CaZn3O4 in Cm, interstitial H by ML-r²SCAN with HSE06 band edges (remark: further charges may be stable) => (0/+) CTL above the VBM 2.96 eV
CdInPSe in R3m, Cr on In's site by ML-r²SCAN+rVV10 with HSE06 band edges (remark: further charges may be stable) => (0/+) CTL above the VBM 0.43 eV
Ga₂SrSi₂O₈ in C2/c, substitutional P impurity at the Si site (PSi) by ML-hybrid DFT (HSE06) (remark: further charges may be stable) => (0/+) CTL above the VBM 5.35 eV
BaO in Fm3̄m, substitutional La impurity at the Ba site (LaBa) by ML-r²SCAN with HSE06 band edges (remark: further charges may be stable) => (0/+) CTL above the VBM 3.31 eV